Source of all values: a machine-learned model estimating the named method's output, not calculations or measurements. Some random noise has been added.

For SiGe (F-43m) containing the C-on-Ge substitution and the Na-on-Ge substitution as nearest neighbours, the ML-HSE06 neutral complex binding energy is 0.5 eV.
In the ML-HSE06 description of the Sc_i defect and one Li atom in place of a host Si atom in adjacent positions in the SiGe (F-43m) lattice, the binding energy (cost of moving the two defects far apart, all species neutral) is 3.18 eV.
Question: For Hf at an interstitial site bound to a vacancy decorated with two N on adjacent substitutional sites in Si (Fd-3m), what is the incremental binding energy (separate cluster and interstitial minus the combined complex, all neutral) in ML-HSE06? Answer: about 3.18 eV.
In ML-HSE06, the neutral binding energy (referenced to the two isolated neutral defects, positive if pairing is favoured) associated with Cd substituting for Si in the first coordination shell of the P_Ge substitutional defect in SiGe is 1.7 eV.
The ML-HSE06 prediction for the defect-pair binding energy of SiGe (F-43m) with a single Pd atom replacing Si sitting right next to one H atom in an interstitial position (remark: all defects neutral) is 1.7 eV.
For the Ta_i defect added to a vacancy with four Te on neighbouring lattice sites in germanium, the ML-HSE06 attachment energy (one extra neutral interstitial joining a neutral cluster, positive if bound) is about 1.3 eV.
At the ML-HSE06 level, the interstitial-to-cluster binding energy for the defect in silicon made by adding one Fe atom in an interstitial position to a monovacancy with one Sn substituted in its first shell (remark: all defects neutral) is 2.4 eV.
For a system consisting of substitutional Zn on the Ge site in the first coordination shell of one Ta atom in an interstitial position in Ge, the ML-HSE06 pairing energy (isolated neutral defects minus neutral pair, positive if bound) is 1.8 eV.
ML-HSE06 predicts the pair binding strength (energy by which the neutral pair lies below its separate neutral constituents) for one Li atom in an interstitial position and one Hf atom in place of a host Ge atom on neighbouring sites in germanium to be 1.04 eV.
ML-HSE06 | B at an interstitial site directly beside C occupying one Si site in SiGe, ordered as zinc blende (the real alloy is random) | neutral binding energy (referenced to the two isolated neutral defects, positive if pairing is favoured) | about 2.4 eV
If you need the binding energy (neutral pair relative to its separate neutral parts, positive if bound) for an extra Pd atom between lattice sites directly beside the Cu_i defect in SiGe (F-43m), ML-HSE06 gives 0.6 eV.
The ML-HSE06 number for the defect-pair binding energy of one Ca atom in place of a host Si atom in the first coordination shell of a single Br atom replacing Ge in SiGe, ordered as zinc blende (the real alloy is random) (remark: all defects neutral) is about 3.5 eV.
ML-HSE06 predicts the binding energy (cost of moving the two defects far apart, all species neutral) for a complex of substitutional N on the Si site and one Mo atom in an interstitial position at nearest-neighbour separation in Si (Fd-3m) to be 1.9 eV.
Checked the ML-HSE06 defect-pair binding energy for Si (Fd-3m) containing the Y-on-Si substitution and the Pt_i defect as nearest neighbours (remark: all defects neutral) and got about 2.5 eV.
The ML-HSE06 number for the pair binding energy (energy of the isolated neutral defects minus that of the neutral pair) of interstitial Co and an extra Ru atom between lattice sites side by side in SiGe, ordered as zinc blende (the real alloy is random) is 1.1 eV.
At the ML-HSE06 level, the interstitial-to-cluster binding energy for the defect in Si (Fd-3m) made by adding the O_i defect to the C3V cluster (remark: all defects neutral) is about 1.3 eV.
For the nearest-neighbour configuration of one Fe atom in an interstitial position and a single Fe interstitial in SiGe, ordered as zinc blende (the real alloy is random), the neutral-pair binding energy at the ML-HSE06 level of theory is about 0.9 eV.
What does ML-HSE06 give for the association energy (energy released on pairing, with all species neutral) of the B-on-Ge substitution and Sr on the Si sublattice side by side in SiGe, ordered as zinc blende (the real alloy is random)? 1.3 eV.
